Estimates, from a fitted model

Columns: ML-estimated bandgap [electron volts]; ML-estimated bulk modulus B [GPa]
BiI₀.₁Br₀.₉ is 0.31 19.5
Sr2Bi2Se5 is 0.8 43.2
Yb2In12Sn3Se24 is 1.3 41.0
Sr₂TbTaO₆ (strontium terbium tantalum oxide) is 4.5 144
GeO₀.₈Te₀.₂ is 1.4 33.7
CaNdB5S10 is 2.8 46.2
KSiPS5 is 3.4 20.0
ScNb(SnO₃)₂ is 2.5 71
Cu₃P₀.₉₇Ir₀.₀₃Se₄ is 1.4 75
Y2CoIrO6 is 0.62 179
MnP₀.₉₅V₀.₀₅S₃ [C2/m, no. 12] is 2.6 32.5
Zn₃CuGeS₆ is 2.5 70
InAs₀.₉₄Sb₀.₀₆ is 0.35 58
KCu2GaO3 is 2.2 53
KIn₅S₆ (potassium indium sulfide) is 2.2 32.2
KY(Te₂O₅)₂ is 3.7 36.5